Estimated by a model fitted to DFT

## InP [F-43m], C migration by the vacancy mechanism, zinc-blende, on P's site, paired with a vacancy of P, charge 0
ML-estimated hybrid DFT (HSE06) results
migration barrier: 2.3 eV

## hexagonal lanthanum oxide, interstitial C diffusion, neutral charge state
surrogate hybrid DFT (HSE06) results
migration barrier: 1.62 eV

## wurtzite aluminum nitride, diffusion of Al-site Mn via Al vacancies, 2- charge state
estimated DFT (r2SCAN) results
migration barrier: 2.59 eV

## ZnS [F-43m], As migration by the interstitial mechanism, zinc-blende, charge -1
ML-predicted DFT (r2SCAN) results
migration barrier: 0.83 eV